Estimated by a model fitted to DFT

## rhombohedral LaAlO3, Na on the Al site beside Ag in place of one Al atom
ML-HSE06 results
remark: shallow levels aren't counted
position of the +1/0 level above the VBM: 0.36 eV

## m-HfO2, F on O's site next to interstitial Be
ML-HSE06 results
remark: shallow levels aren't counted
position of the -1/-3 level above the VBM: 5.61 eV

## β-Si3N4, complex of a Zn atom occupying a Si site and a C atom at an interstitial site
ML-HSE06 results
remark: shallow levels aren't counted
transition level above valence band (+1/0): 0.63 eV

## HfZrO4 in Pc, single Cu interstitial and one C atom in an interstitial position side by side, an ordered alloy
ML-estimated HSE06 results
remark: shallow levels aren't counted
+6/+5 ionization level above the VBM: 1.44 eV

## litharge-type SnO, Ba_Sn substitutional defect and the O monovacancy side by side
ML-HSE06 results
remark: shallow levels aren't counted
transition level above valence band (+2/0): 0.43 eV

## tetragonal SrTiO3 in I4/mcm, one Sn atom in place of a host Ti atom in the first coordination shell of Cu occupying one Ti site
ML-HSE06 results
remark: shallow levels aren't counted
location of ε(0/-1) above the valence band edge: 0.58 eV

## diamond, Sn on C's site next to Ti on C's site
estimated HSE06 results
remark: shallow levels aren't counted
(0/-1) level measured from the valence band maximum: 4.06 eV

## 4H-SiC, Ge-on-C substitution neighboring a vanadium-on-Si substitution
ML-predicted DFT-HSE06 results
remark: shallow levels aren't counted
(+2/+1) charge transition level above the VBM: 0.08 eV